Within an ML model of a learned potential, a-Ge<sub>0.63</sub>Al<sub>0.37</sub>O<sub>1.02</sub>N<sub>0.53</sub> is found to have a dens. of 3.7 g/cm3.